Neural-network predictions for real and hypothetical materials.

In5CuSe4S4 [P-42m], temperature: 300 / ML-r2SCAN+rVV10 / average LTC at 300 K excluding isotope scattering, from r2SCAN Boltzmann transport calculations 4 W/(m K)
VY3O7 [C2/m], temperature: 300 / ML-r²SCAN / average LTC at 300 K excluding isotope scattering, from r2SCAN Boltzmann transport calculations 2.2 W/(m K)
CaFeO4 (calcium ferrate(VI)) [C2/m], at T = 300 K / ML-r2SCAN+U / kL (no isotope scattering) 5 W/(m K)
CuLi3O2 [P6_3], at T = 300 K / ML-r²SCAN / kL (no isotope scattering) 4 W/(m K)
CrO3 [P21/c], at 300 K / ML-r2SCAN+rVV10 / kL (no isotope scattering) 2.0 W/(m K)
GaFe2AgSe4 [I-42m], at T = 300 K / ML-r2SCAN+rVV10 / kL (no isotope scattering) 2.4 W/(m K)
Sc6PdO12 [P3m1], at T = 300 K / ML-r²SCAN / kL (no isotope scattering) 4 W/(m K)
Ag9Tb6Cs3Te5Se10 [P-4], at T = 300 K / ML-r2SCAN+rVV10 / kL (no isotope scattering) 0.6 W/(m K)
Nb4SrO11 [P6_322] / ML-r²SCAN / average LTC at 300 K excluding isotope scattering, from r2SCAN Boltzmann transport calculations 1.8 W/(m K)
YOBr [Pnna], at 300 K / ML-r²SCAN / kL (no isotope scattering) 4 W/(m K)
FeSi6P4 [P1], at T = 300 K / ML-r²SCAN / kL (no isotope scattering) 36 W/(m K)
La2CoSbRhSeO12 [P-1], at T = 300 K / ML-r2SCAN+U / kL (no isotope scattering) 5 W/(m K)
OsGe [P2_13] / ML-r²SCAN / average LTC at 300 K excluding isotope scattering, from r2SCAN Boltzmann transport calculations 9 W/(m K)
ZnSr2AsP [Cmc2_1], at T = 300 K / ML-r²SCAN / kL (no isotope scattering) 1.9 W/(m K)
Fr2TeSe4 [I4/m] / ML-r2SCAN+rVV10 / average LTC at 300 K excluding isotope scattering, from r2SCAN Boltzmann transport calculations 0.6 W/(m K)
C2H4NaO6P [P2/c], temperature: 300 / ML-r²SCAN / average LTC at 300 K excluding isotope scattering, from r2SCAN Boltzmann transport calculations 1.3 W/(m K)